formula & functional & remark & result \\
\hline
trigonal Sm$_{2}$O$_{2}$Se(01-11) on top of cubic KCl(100) & ML-r²SCAN+rVV10 with HSE06 band edges & 4f levels left out & conduction band offset (Sm$_{2}$O$_{2}$Se relative to KCl) -0.66 eV \\
cubic LaN(100) on top of rhombohedral Ba$_{3}$Nb$_{2}$O$_{8}$(0001) & ML-r²SCAN+rVV10 with HSE06 band edges & - & conduction band offset (LaN relative to Ba$_{3}$Nb$_{2}$O$_{8}$) -1.58 eV \\
hexagonal MoS$_{2}$(0001) on top of tetragonal CdZnTe$_{2}$(100) [zincblende (110)] & ML-r²SCAN+rVV10 with HSE06 band edges & - & conduction band offset (MoS$_{2}$ relative to CdZnTe$_{2}$) -0.35 eV \\
rhombohedral LaAlO$_{3}$(10-11) on top of cubic ZrO$_{2}$(110), coincidence cell 3 & ML-r²SCAN+rVV10 with HSE06 band edges & - & conduction band offset (LaAlO$_{3}$ relative to ZrO$_{2}$) -0.23 eV \\
Fm-3m CaO(100) on I-42d ZnSnSb2(110) & ML-r²SCAN+rVV10 with HSE06 band edges & - & conduction band offset (CaO relative to ZnSnSb$_{2}$) 2.70 eV \\
R-3 BaSnF6(01-12) on Pmc21 ScAlN2(110) [wurtzite (10-10)], fit 2 & ML-r²SCAN+rVV10 with HSE06 band edges & - & conduction band offset (BaSnF$_{6}$ relative to ScAlN$_{2}$) -1.49 eV \\
tetragonal BiOCl(001) on top of cubic CaF$_{2}$(110) & ML-r²SCAN+rVV10 with HSE06 band edges & - & conduction band offset (BiOCl relative to CaF$_{2}$) -5.44 eV \\
orthorhombic YCuS$_{2}$(101) on top of tetragonal HfSiO$_{4}$(101) & ML-r²SCAN+rVV10 with HSE06 band edges & - & conduction band offset (YCuS$_{2}$ relative to HfSiO$_{4}$) -1.96 eV \\